Surrogate-model predictions

| crystal | method | remark | result |
|---|---|---|---|
| FeB (210)/MoP (10-11) junction | ML-estimated r2SCAN+rVV10 | - | separation work 3.35 J/m^2 |
| TiN (100)/Cu<sub>3</sub>AsS<sub>4</sub> (010) junction | ML-estimated r2SCAN+rVV10 | this method failed a lab check: work of separation | separation work 1.13 J/m^2 |
| Imm2 Cu2SnTe3(010) on Fm-3m Rb2PbCl6(110) | ML-estimated r2SCAN+rVV10 | this method failed a lab check: work of separation | separation work 0.47 J/m^2 |
| Sr<sub>3</sub>SiO (100)/Sr<sub>3</sub>GeO (100) junction | ML-estimated r2SCAN+rVV10 | - | separation work 1.61 J/m^2 |
| VB<sub>2</sub> (10-12)/HfGe<sub>2</sub> (010) junction | ML-estimated r2SCAN+rVV10 | - | separation work 3.43 J/m^2 |
| Hf<sub>3</sub>AlN (001)/Bi<sub>2</sub>Te<sub>2</sub>Se (0001) junction | ML-estimated r2SCAN+rVV10 | this method failed a lab check: work of separation | separation work 1.71 J/m^2 |
| PtGe (011)/Dy<sub>2</sub>O<sub>3</sub> (110) junction | ML-estimated r2SCAN+rVV10 | this method failed a lab check: work of separation | separation work 1.26 J/m^2 |
| P-3m1 Ta2C(0001) on Pm-3m SrTiO3(100) | ML-estimated r2SCAN+rVV10 | this method failed a lab check: work of separation | separation work 3.07 J/m^2 |
| NbC (100)/ScAlN<sub>2</sub> (010) [wurtzite (10-10)] junction | ML-estimated r2SCAN+rVV10 | this method failed a lab check: work of separation | separation work 1.84 J/m^2 |
| SrGa<sub>4</sub> (112)/Pt (100) junction | ML-estimated r2SCAN+rVV10 | - | separation work 3.88 J/m^2 |
| R-3m CaUO4(01-12) on C2221 Y3TaO7(110) | ML-estimated r2SCAN+rVV10 | - | separation work 1.82 J/m^2 |
| TiAl (001)/IrGe<sub>4</sub> (10-11) junction | ML-estimated r2SCAN+rVV10 | - | separation work 3.85 J/m^2 |
| Au (100)/Ag (110) junction | ML-estimated r2SCAN+rVV10 | - | separation work 2.44 J/m^2 |
| La (111)/AlN (10−10) (wurtzite type) | ML-estimated r2SCAN+rVV10 | this method failed its lab check | ideal work of separation (W<sub>sep</sub>) 2.37 J/m^2 |
| TaTe<sub>4</sub> (100)/V<sub>5</sub>Si<sub>3</sub> (100) junction | ML-estimated r2SCAN+rVV10 | - | separation work 2.68 J/m^2 |
| SrRuO<sub>3</sub> (100)/LiBr (100) junction | ML-estimated r2SCAN+rVV10 | this method failed a lab check: work of separation | separation work 0.86 J/m^2 |
| I4/mcm Mo2B(001) on Cmcm YGe(001) | ML-estimated r2SCAN+rVV10 | - | separation work 2.84 J/m^2 |
| P63/mcm Ta5N6(0001) on R-3 MnTiO3(0001) | ML-estimated r2SCAN+rVV10 | this method failed a lab check: work of separation | separation work 3.49 J/m^2 |
| WB (001)/Ag<sub>2</sub>F (01-11) junction | ML-estimated r2SCAN+rVV10 | - | separation work 2.22 J/m^2 |
| YP (100)/LaCuO<sub>2</sub> (01-12) junction | ML-estimated r2SCAN+rVV10 | this method failed a lab check: work of separation | separation work 1.15 J/m^2 |
| DyH<sub>2</sub> (110)/Mo<sub>3</sub>Te<sub>4</sub> (01-12) junction | ML-estimated r2SCAN+rVV10 | - | separation work 1.29 J/m^2 |
| Fm-3m ThP(100) on I41/amd YSi2(001) | ML-estimated r2SCAN+rVV10 | - | separation work 1.62 J/m^2 |
| CuAl<sub>2</sub> (101)/TiB (001) junction | ML-estimated r2SCAN+rVV10 | - | separation work 3.67 J/m^2 |
| Fm-3m Co(100) on P-3c1 Mg4Nb2O9(0001) | ML-estimated r2SCAN+rVV10 | this method failed a lab check: work of separation | separation work 0.55 J/m^2 |
| YGa<sub>2</sub> (0001)/CaSO<sub>4</sub> (001) junction | ML-estimated r2SCAN+rVV10 | this method failed a lab check: work of separation | separation work 0.72 J/m^2 |
| ScAl<sub>3</sub>C<sub>3</sub> (10-10)/CdO (100) junction | ML-estimated r2SCAN+rVV10 | - | separation work 1.64 J/m^2 |
| RbDyS2 (11-20) grown on BaSnF6 (01-12) | ML-estimated r2SCAN+rVV10 | - | separation work 0.78 J/m^2 |
| SrTiO<sub>3</sub> (110)/CoAl<sub>2</sub>O<sub>4</sub> (100) junction | ML-estimated r2SCAN+rVV10 | - | separation work 2.54 J/m^2 |
| YZn (111)/Os (0001) junction | ML-estimated r2SCAN+rVV10 | - | separation work 3.73 J/m^2 |
| Pb (111)/OsB<sub>2</sub> (110) (ruthenium diboride type) | ML-estimated r2SCAN+rVV10 | this method has passed no lab check, and failed one on pairs that react | ideal work of separation (W<sub>sep</sub>) 1.49 J/m^2 |
| Fm-3m TiN(100) on P63/mmc Ru(0001) | ML-estimated r2SCAN+rVV10 | - | separation work 2.77 J/m^2 |
| Ru (0001)/N-terminated TaN (10−12) (tungsten carbide structure) | ML-estimated r2SCAN+rVV10 | this method has passed no lab check, and failed one on pairs that react | ideal work of separation (W<sub>sep</sub>) 2.84 J/m^2 |